Values estimated by a neural network.

With ML-DFT-r2SCAN, we obtain for a cubic Pt7La(111) slab (Fm-3m) a γ_surf of 1.2 J m⁻². Calculations on a rhombohedral ZnSmPO(01-12) slab (R-3m) with ML-DFT-r2SCAN yield a γ_surf of 0.8 J m⁻².